Estimated by a model fitted to DFT

film of rhombohedral As(0001) on cubic SiC2N4(110) by estimated r2SCAN+rVV10 (remark: this method failed a lab check: work of separation) → work of separation 0.21 J/m²
film of orthorhombic Cu2GeTe3(101) on rhombohedral PdCoO2(0001) by estimated r2SCAN+rVV10 → work of separation 2.82 J/m²
Fm-3m Pd(100) on P63/mmc Os(10-11) by estimated r2SCAN+rVV10 → work of separation 5.07 J/m²
film of MAX-phase Ti2GaN(10-10) on bcc Li(110) by estimated r2SCAN+rVV10 → work of separation 1.41 J/m²